Rb2NaAlH6 (P-3m1)
functional: ML-r2SCAN
estimated direct band gap: 3.31 eV

potassium hexachlorocadmate (R-3c)
functional: ML-r²SCAN+rVV10 shifted to the HSE06 gap
reciprocal dispersive power: 44.9

Bi2CuPd9 (P4/mmm)
functional: ML-r2SCAN
unscreened free-electron (Drude) plasma energy: 2.55 eV

Be2Li4K2O5 (P4_2/mnm), lithium interstitial, in the growth regime where the defect forms most readily
functional: ML-r²SCAN with HSE06 band edges
remark: further charges may be stable
formation energy in the 0 charge state with the Fermi level at the valence band maximum: 3.17 eV